non-crystalline Ge13Sb13Se36S38 (at.%); ML-DFT-r2SCAN (remark: a learned potential made the glass); static relative permittivity ε_r: 10.2
non-crystalline Ga33Ta12Ge7Se48 (at.%); ML-DFT-r2SCAN (remark: a learned potential made the glass); static relative permittivity ε_r: 14.5
non-crystalline As18Sb13Te12Se57 (at.%); ML-DFT-r2SCAN (remark: a learned potential made the glass); static relative permittivity ε_r: 18.7
amorphous In52Fe48 oxynitride with 22% N; ML-DFT-r2SCAN (remark: a learned potential made the glass); static relative permittivity ε_r: 17.5
non-crystalline (In2O3)0.252(K2O)0.23(ZnO)0.43(ZrO2)0.089; ML-DFT-r2SCAN (remark: a learned potential made the glass); static relative permittivity ε_r: 12.6
non-crystalline Si0.52B0.24Y0.24O1.557N0.135; ML-DFT-r2SCAN (remark: a learned potential made the glass); static relative permittivity ε_r: 7.31
amorphous Al47Si36Hf17 oxynitride with 46% N; ML-DFT-r2SCAN (remark: a learned potential made the glass); static relative permittivity ε_r: 10.6
non-crystalline (SnO2)0.678(Bi2O3)0.17(BaO)0.152; ML-DFT-r2SCAN (remark: a learned potential made the glass); static relative permittivity ε_r: 16.7
non-crystalline (GeO2)0.558(BaO)0.389(Ta2O5)0.053; ML-DFT-r2SCAN (remark: a learned potential made the glass); static relative permittivity ε_r: 11.4
non-crystalline Sr49C11N32H8 (at.%, 2.604 g/cm3); ML-DFT-r2SCAN (remark: a learned potential made the glass); static relative permittivity ε_r: 15.3
amorphous Al48Fe37Hf15 oxide; ML-DFT-r2SCAN (remark: a learned potential made the glass); static relative permittivity ε_r: 12.6
amorphous Hf47La43Ti10 oxynitride with 29% N; ML-DFT-r2SCAN (remark: a learned potential made the glass); static relative permittivity ε_r: 24.1
non-crystalline Mg39Te25S36 (at.%); ML-DFT-r2SCAN (remark: a learned potential made the glass); static relative permittivity ε_r: 13.8
amorphous Ta39Hf32Fe20Si9 oxynitride with 19% N; ML-DFT-r2SCAN (remark: a learned potential made the glass); static relative permittivity ε_r: 18.6
non-crystalline (Al2O3)0.632(SiO2)0.246(Y2O3)0.123; ML-DFT-r2SCAN (remark: a learned potential made the glass); static relative permittivity ε_r: 9.1
non-crystalline (SiO2)0.671(B2O3)0.156(BaO)0.173; ML-DFT-r2SCAN (remark: a learned potential made the glass); static relative permittivity ε_r: 5.66
non-crystalline As59Te16S25 (at.%); ML-DFT-r2SCAN (remark: a learned potential made the glass); static relative permittivity ε_r: 14.7
non-crystalline Sb6Te27Se67 (at.%); ML-DFT-r2SCAN (remark: a learned potential made the glass); static relative permittivity ε_r: 19.4
non-crystalline (PbO)0.824(Al2O3)0.112(P2O5)0.065; ML-DFT-r2SCAN (remark: a learned potential made the glass); static relative permittivity ε_r: 16.6
non-crystalline (In2O3)0.344(Ta2O5)0.295(SiO2)0.361; ML-DFT-r2SCAN (remark: a learned potential made the glass); static relative permittivity ε_r: 13.5
amorphous Si45H55 at 1.882 g/cm³; ML-DFT-r2SCAN (remark: a learned potential made the glass); static relative permittivity ε_r: 8.6
non-crystalline (TiO2)0.636(La2O3)0.156(BaO)0.139(ZrO2)0.069; ML-DFT-r2SCAN (remark: a learned potential made the glass); static relative permittivity ε_r: 22.8
non-crystalline (TiO2)0.87(GeO2)0.13; ML-DFT-r2SCAN (remark: a learned potential made the glass); static relative permittivity ε_r: 25.9
amorphous Si49Pt29Ba22 oxynitride with 50% N; ML-DFT-r2SCAN (remark: a learned potential made the glass); static relative permittivity ε_r: 12.2